# Surrogate-model predictions for real and hypothetical materials

Compound, Symmetry, Method, Result
BaAuFeO4, C2, ML-r2SCAN, vibrational free energy (100 K) 53 meV/atom
Pd2Co4GaSn, R-3m, ML-r2SCAN, log moment slope with log volume 0.7
HfV2AuN, P21, ML-r2SCAN, interband ε2 (5 eV) 8.4
orthorhombic ZnRuMg, "Pmma, #51", ML-r2SCAN, interband ε2 (1.5 eV) 23
orthorhombic Tb₂Mn₂N₇, "Ibca, #73", ML-r2SCAN, volume 12 Å³ per atom
Dy3ErSi8Pt8, C2/m, ML-r2SCAN, elastic constant (C33) 257 GPa
rhombohedral K₂Sb₂IrO₇, "R3̄c, #167", ML-r2SCAN, log moment slope with log volume 0.4
rhombohedral Ra₃Ca₂Be₃₉Ge₂Au₅, "R3m, #160", ML-r2SCAN, cohesive energy with spin-orbit coupling 3.7 eV/atom